Estimated by a model fitted to DFT

[ML-predicted r2SCAN+rVV10] ErSb(100)/Ni₃Si(100) interface: work of separation = 2.79 J/m²
[ML-predicted r2SCAN+rVV10] MgPd(111)/SnS(100) interface (remark: this method failed a lab check: work of separation): work of separation = 1.42 J/m²
[ML-predicted r2SCAN+rVV10] Na(111)/Mn₅Ge₃(101̄0) interface: work of separation = 1.19 J/m²
[ML-predicted r2SCAN+rVV10] P63/mmc Dy(0001) on P21/c LaTaO4(001) (remark: this method failed a lab check: work of separation): work of separation = 1.64 J/m²